Pm-3m LuPd(110) on Fm-3m ZrO2(111) | ML-r2SCAN+rVV10 with HSE06 band edges (remark: this method failed a lab check) | electron barrier: 0.74 eV
TbHg(110) (Pm3̄m)/Bi₂GeTe₄(0001) (R3̄m) contact | ML-r2SCAN+rVV10 with HSE06 band edges (remark: this method failed a lab check; 4f levels left out) | electron barrier: -0.42 eV
LaS(100) (Fm3̄m)/BAs(110) (F4̄3m) contact | ML-r2SCAN+rVV10 with HSE06 band edges (remark: this method failed a lab check) | electron barrier: 1.42 eV
Nb₃B₄(001) (Immm)/SrS₂(112) (I4/mcm) contact | ML-r2SCAN+rVV10 with HSE06 band edges (remark: this method failed a lab check) | electron barrier: 0.98 eV
Tc(0001) (P6₃/mmc)/Rb₂PtC₂(101̄0) (P3̄m1) contact | ML-r2SCAN+rVV10 with HSE06 band edges (remark: this method failed a lab check) | electron barrier: 1.16 eV
Co₂MnAl(110) (Fm3̄m)/CoAl₂O₄(100) (Fd3̄m) contact | ML-r2SCAN+rVV10 with HSE06 band edges (remark: this method failed a lab check) | electron barrier: 2.86 eV
P6/mmm SrPd5(10-10) on Cm ScAl3N4(010) [wurtzite (11-20)] | ML-r2SCAN+rVV10 with HSE06 band edges (remark: this method failed a lab check) | electron barrier: 2.90 eV
CoAl(110) (Pm3̄m)/TiO₂(101) (I4₁/amd) contact | ML-r2SCAN+rVV10 with HSE06 band edges (remark: this method failed a lab check) | electron barrier: 0.15 eV
MgAg(110) (Pm3̄m)/SrMoO₄(001) (I4₁/a) contact | ML-r2SCAN+rVV10 with HSE06 band edges (remark: this method failed a lab check) | electron barrier: 0.44 eV
NiTe₂(0001) (P3̄m1)/PbPo(110) (Fm3̄m) contact | ML-r2SCAN+rVV10 with HSE06 band edges (remark: this method failed a lab check) | electron barrier: -0.09 eV
CrSb(101̄1) (P6₃/mmc)/SrZrO₃(001) (Pnma) contact | ML-r2SCAN+rVV10 with HSE06 band edges (remark: this method failed a lab check) | electron barrier: 1.09 eV
NbIr₃(111) (Pm3̄m)/InGa₃N₄(010) (Cm) [wurtzite (11-20)] contact | ML-r2SCAN+rVV10 with HSE06 band edges (remark: this method failed a lab check) | electron barrier: 0.44 eV
Pt(100) (Fm3̄m)/Ag₂GeO₃(001) (P2₁2₁2₁) contact | ML-r2SCAN+rVV10 with HSE06 band edges (remark: this method failed a lab check) | electron barrier: 0.34 eV
Fm-3m Co2MnSi(110) on Ibam SiS2(110) | ML-r2SCAN+rVV10 with HSE06 band edges (remark: this method failed a lab check) | electron barrier: 1.25 eV
NiTe₂(0001) (P3̄m1)/Cu₂CdSiSe₄(010) (Pmn2₁) contact | ML-r2SCAN+rVV10 with HSE06 band edges (remark: this method failed a lab check) | electron barrier: 0.71 eV
Hf₂Si(001) (I4/mcm)/Li₃Sb(100) (Fm3̄m) contact | ML-r2SCAN+rVV10 with HSE06 band edges (remark: this method failed a lab check) | electron barrier: 0.21 eV
P63/mmc PtSb(10-11) on Fm-3m BaSe(100) | ML-r2SCAN+rVV10 with HSE06 band edges (remark: this method failed a lab check) | electron barrier: 1.11 eV
ZrNi₃(101̄0) (P6₃/mmc)/AgAlO₂(101̄0) (P6₃/mmc) contact | ML-r2SCAN+rVV10 with HSE06 band edges (remark: this method failed a lab check) | electron barrier: 0.76 eV
TiSe₂(0001) (P3̄m1)/Ga₂O₃(100) (C2/m) contact | ML-r2SCAN+rVV10 with HSE06 band edges (remark: this method failed a lab check) | electron barrier: 1.67 eV
Cmcm LaRh(010) on F-43m ZnS(110) | ML-r2SCAN+rVV10 with HSE06 band edges (remark: this method failed a lab check) | electron barrier: 1.23 eV
Sc₂C(011̄1) (P3̄m1)/GaN(112̄0) (P6₃mc) contact | ML-r2SCAN+rVV10 with HSE06 band edges (remark: this method failed a lab check) | electron barrier: 0.85 eV
TiRu(110) (Pm3̄m)/BaB₂Se₆(001) (Cmce) contact | ML-r2SCAN+rVV10 with HSE06 band edges (remark: this method failed a lab check) | electron barrier: 1.22 eV
Au(111) (Fm3̄m)/Cs₂S₃(010) (Cmc2₁) contact, fit 4 | ML-r2SCAN+rVV10 with HSE06 band edges (remark: this method failed a lab check) | electron barrier: 1.53 eV
Ag(110) (Fm3̄m)/InGaN₂(110) (Pmc2₁) [wurtzite (10-10)] contact | ML-r2SCAN+rVV10 with HSE06 band edges (remark: this method failed a lab check) | electron barrier: 0.14 eV
WSi₂(101) (I4/mmm)/ZnSb(100) (Pbca) contact | ML-r2SCAN+rVV10 with HSE06 band edges (remark: this method failed a lab check) | electron barrier: 0.52 eV
CoGe(100) (C2/m)/BaCu₂Se₂(001) (Pnma) contact | ML-r2SCAN+rVV10 with HSE06 band edges (remark: this method failed a lab check) | electron barrier: 1.18 eV
V(110) (Im3̄m)/Lu₂Si₂O₇(110) (C2/m) contact | ML-r2SCAN+rVV10 with HSE06 band edges (remark: this method failed a lab check) | electron barrier: 1.53 eV
Pd(100) (Fm3̄m)/IrP₃(100) (Im3̄) contact | ML-r2SCAN+rVV10 with HSE06 band edges (remark: this method failed a lab check) | electron barrier: 1.11 eV
C(0001) (P6₃/mmc)/CaAgAs(101̄0) (P6̄2m) contact | ML-r2SCAN+rVV10 with HSE06 band edges (remark: this method failed a lab check) | electron barrier: 0.33 eV
Mg(0001) (P6₃/mmc)/CdSe(110) (F4̄3m) contact | ML-r2SCAN+rVV10 with HSE06 band edges (remark: this method failed a lab check) | electron barrier: -0.28 eV
Fm-3m Al(111) on Fm-3m CaS(100) | ML-r2SCAN+rVV10 with HSE06 band edges (remark: this method failed a lab check) | electron barrier: 0.93 eV
Pm-3m NbO(100) on R-3 CaSnF6(01-12) | ML-r2SCAN+rVV10 with HSE06 band edges (remark: this method failed a lab check) | electron barrier: 0.85 eV